Surrogate-model predictions

At the ML-HSE06 level, the Be–K complex (Be_i–K_i) in ceria (CeO2) (remark: shallow levels aren't counted) shows a transition level above valence band (+3/+1) of 2.96 eV.
According to ML-HSE06, As on N's site next to interstitial vanadium (V, which isn't a vacancy) in wurtzite GaN (space group P63mc) (remark: shallow levels aren't counted) has a transition level above valence band (+2/+1) of 2.08 eV.
According to surrogate HSE06, the vacancy–Ga complex (V_O–Ga_i) in InGaZnO4 (space group P2/m) (ordered alloy phase) (remark: shallow levels aren't counted) has a transition level above valence band (+3/+2) of 2.43 eV.
According to estimated HSE06, the Ga–Li complex (Ga_Al–Li_Al) in α-Al2O3 (remark: shallow levels aren't counted) has a transition level above valence band (+1/0) of 0.76 eV.
At the surrogate HSE06 level, the Nb–Te complex (Nb_Si–Te_O) in zircon-type HfSiO4 (remark: shallow levels aren't counted) shows a transition level above valence band (+2/+1) of 1.58 eV.
At the surrogate HSE06 level, the Ag–Mo complex (Ag_Si–Mo_Si) in Si (remark: shallow levels aren't counted) shows a transition level above valence band (+1/0) of 0.35 eV.
According to surrogate HSE06, the Ba–Cu complex (Ba_Ga–Cu_Ga) in monoclinic Ga2O3 (remark: shallow levels aren't counted) has a transition level above valence band (-2/-3) of 3.27 eV.
At the ML-predicted HSE06 level, the Ga–C complex (Ga_As–C_i) in GaAs (remark: shallow levels aren't counted) shows a transition level above valence band (-1/-2) of 1.14 eV.